Q: What does ML-r2SCAN give for Nb3In/InAlAs2(110)?
A: The interfacial energy γ is 0.62 J m-2.

Task: estimate the ML-r2SCAN result for LiAg2InCl6 [R3].
Answer: predicted energy gap 2.53 eV